PN4H8I (space group P4/nbm)
functional: ML-DFT-HSE06
predicted VBM–CBM gap: 5.35 eV